# ML estimates for real and hypothetical materials

crystal & theory & remark & result \\
\hline
InxAl1−xAs (x = 0.4375)/In0.8125Ga0.1875As0.5P0.5 grown on InP(001) & ML-HSE06+SOC & this method failed a lab check & ΔE_c (In0.8125Ga0.1875As0.5P0.5 relative to In0.4375Al0.5625As) -0.50 eV \\
Al0.25Ga0.75As/In0.25Ga0.75P on GaAs(110) & ML-HSE06+SOC & this method failed a lab check & ΔE_c (In0.25Ga0.75P relative to Al0.25Ga0.75As) 0.03 eV \\
In0.3125Al0.4375Ga0.25N/AlxGa1−xN (x = 0.5) grown on GaN(10−10) & ML-HSE06+SOC & this method failed a lab check & ΔE_c (Al0.5Ga0.5N relative to In0.3125Al0.4375Ga0.25N) 0.87 eV \\
GaAs1−xSbx (x = 0.5)/ZnSe grown on InP(001) & ML-HSE06+SOC & this method failed a lab check & ΔE_c (ZnSe relative to GaAs0.5Sb0.5) 0.06 eV \\
In0.3125Ga0.6875P/In0.5Al0.5P on GaP(001) & ML-HSE06+SOC & this method failed a lab check & ΔE_c (In0.5Al0.5P relative to In0.3125Ga0.6875P) -0.33 eV \\
Al0.8125Ga0.1875P/AlP on GaAs(001) & ML-HSE06+SOC & this method failed a lab check & ΔE_c (AlP relative to Al0.8125Ga0.1875P) -0.09 eV \\
In0.75Ga0.25As0.6875P0.3125/Hg0.125Zn0.6875Cd0.1875Se on InP(001) & ML-HSE06+SOC & this method failed a lab check & ΔE_c (Hg0.125Zn0.6875Cd0.1875Se relative to In0.75Ga0.25As0.6875P0.3125) 0.21 eV \\
AlSb/MgSe grown on GaSb(110) & ML-HSE06+SOC & this method failed a lab check & ΔE_c (MgSe relative to AlSb) -0.47 eV \\
GaAs1−xSbx (x = 0.6875)/Ge grown on Ge(110) & ML-HSE06+SOC & this method failed a lab check & ΔE_c (Ge relative to GaAs0.3125Sb0.6875) 0.04 eV \\
ZnxCd1−xSe (x = 0.3125)/CdS grown on InP(001) & ML-HSE06+SOC & this method failed a lab check & ΔE_c (CdS relative to Zn0.3125Cd0.6875Se) -0.06 eV \\
InxGa1−xAs (x = 0.6875)/In0.25Al0.75As0.5625Sb0.4375 grown on InAs(001) & ML-HSE06+SOC & this method failed a lab check & ΔE_c (In0.25Al0.75As0.5625Sb0.4375 relative to In0.6875Ga0.3125As) 1.13 eV \\
ZnxCd1−xTe (x = 0.125)/InSb grown on ZnTe(001) & ML-HSE06+SOC & this method failed a lab check & ΔE_c (InSb relative to Zn0.125Cd0.875Te) -0.33 eV \\
Al0.3125Ga0.6875As0.5P0.5/GaAs0.8125P0.1875 on InAs(001) & ML-HSE06+SOC & this method failed a lab check & ΔE_c (GaAs0.8125P0.1875 relative to Al0.3125Ga0.6875As0.5P0.5) -0.25 eV \\
Si0.125Ge0.875/Sn on Si0.5Ge0.5(001) & ML-HSE06+SOC & this method failed a lab check & ΔE_c (Sn relative to Si0.125Ge0.875) -0.15 eV \\
Al0.375Ga0.625As/In0.625Ga0.375P on GaAs(001) & ML-HSE06+SOC & this method failed a lab check & ΔE_c (In0.625Ga0.375P relative to Al0.375Ga0.625As) -0.29 eV \\
Zn0.25Mg0.75S0.4375Te0.5625/HgxZn1−xTe (x = 0.0625) grown on GaSb(110) & ML-HSE06+SOC & this method failed a lab check & ΔE_c (Hg0.0625Zn0.9375Te relative to Zn0.25Mg0.75S0.4375Te0.5625) 0.22 eV \\
Al0.1875Ga0.8125N/In0.1875Ga0.8125N on GaN(0001) & ML-HSE06+SOC & this method failed a lab check & ΔE_c (In0.1875Ga0.8125N relative to Al0.1875Ga0.8125N) -0.74 eV \\
In0.4375Ga0.5625As0.75P0.25/InP grown on InAs(001) & ML-HSE06+SOC & this method failed a lab check & ΔE_c (InP relative to In0.4375Ga0.5625As0.75P0.25) 0.26 eV \\
InxGa1−xSb (x = 0.1875)/InP grown on InP(001) & ML-HSE06+SOC & this method failed a lab check & ΔE_c (InP relative to In0.1875Ga0.8125Sb) -0.40 eV \\
Si1−xGex (x = 0.1875)/Si grown on Si0.4375Ge0.5625(001) & ML-HSE06+SOC & this method failed a lab check & ΔE_c (Si relative to Si0.8125Ge0.1875) -0.15 eV \\
InxAl1−xAs (x = 0.625)/InxAl1−xAs (x = 0.6875) grown on InP(001) & ML-HSE06+SOC & this method failed a lab check & ΔE_c (In0.6875Al0.3125As relative to In0.625Al0.375As) -0.09 eV \\
InxGa1−xSb (x = 0.1875)/AlAs1−xSbx (x = 0.125) grown on InAs(001) & ML-HSE06+SOC & this method failed a lab check & ΔE_c (AlAs0.875Sb0.125 relative to In0.1875Ga0.8125Sb) -0.05 eV \\
Si0.90625Sn0.09375/Al0.125Ga0.875As on GaAs(001) & ML-HSE06+SOC & this method failed a lab check & ΔE_c (Al0.125Ga0.875As relative to Si0.90625Sn0.09375) 0.48 eV \\
In0.25Ga0.75As/GaAs0.9375P0.0625 on Ge(110) & ML-HSE06+SOC & this method failed a lab check & ΔE_c (GaAs0.9375P0.0625 relative to In0.25Ga0.75As) 0.20 eV \\
Al0.125Ga0.875Sb/Al0.9375Ga0.0625As0.25Sb0.75 on InP0.5625Sb0.4375(110) & ML-HSE06+SOC & this method failed a lab check & ΔE_c (Al0.9375Ga0.0625As0.25Sb0.75 relative to Al0.125Ga0.875Sb) 0.35 eV \\
MgS1−xSex (x = 0.375)/Al0.4375Ga0.5625As0.25Sb0.75 grown on GaSb(001) & ML-HSE06+SOC & this method failed a lab check & ΔE_c (Al0.4375Ga0.5625As0.25Sb0.75 relative to MgS0.625Se0.375) -0.09 eV \\
Hg0.375Zn0.625S0.25Te0.75/ZnS1−xTex (x = 0.75) grown on GaAs(001) & ML-HSE06+SOC & this method failed a lab check & ΔE_c (ZnS0.25Te0.75 relative to Hg0.375Zn0.625S0.25Te0.75) 0.70 eV \\
CdS1−xTex (x = 0.75)/MgS1−xTex (x = 0.875) grown on Zn0.4375Mg0.5625Te(110) & ML-HSE06+SOC & this method failed a lab check & ΔE_c (MgS0.125Te0.875 relative to CdS0.25Te0.75) 1.14 eV \\
AlxGa1−xAs (x = 0.875)/Zn0.375Cd0.625S0.3125Se0.6875 grown on InP(001) & ML-HSE06+SOC & this method failed a lab check & ΔE_c (Zn0.375Cd0.625S0.3125Se0.6875 relative to Al0.875Ga0.125As) -0.63 eV \\
ZnSe/InxAl1−xP (x = 0.25) grown on GaP(001) & ML-HSE06+SOC & this method failed a lab check & ΔE_c (In0.25Al0.75P relative to ZnSe) -0.29 eV \\
In0.125Ga0.875As0.625Sb0.375/CdS grown on AlAs0.875Sb0.125(110) & ML-HSE06+SOC & this method failed a lab check & ΔE_c (CdS relative to In0.125Ga0.875As0.625Sb0.375) -0.47 eV \\
In0.9375Ga0.0625As0.6875P0.3125/InxAl1−xAs (x = 0.4375) grown on AlP(001) & ML-HSE06+SOC & this method failed a lab check & ΔE_c (In0.4375Al0.5625As relative to In0.9375Ga0.0625As0.6875P0.3125) 0.45 eV \\